1. ScPd3(110)/TeO3(0001) interface: ML-r2SCAN+rVV10 d_min (film–substrate) 1.96 Å
2. Na(110)/MgO(100) interface: ML-r2SCAN+rVV10 d_min (film–substrate) 2.60 Å
3. Pnma MoO3(100) on P42/mnm SnO2(100): ML-r2SCAN+rVV10 d_min (film–substrate) 2.48 Å
4. Pnma Ca3SiO(110) on R-3c Al2O3(0001): ML-r2SCAN+rVV10 d_min (film–substrate) 2.09 Å